Estimates, from a fitted model

By comparison, the ML-estimated lattice parameter a of SrFeSO (P6_3mc, hexagonal) is 7.35 Angstrom.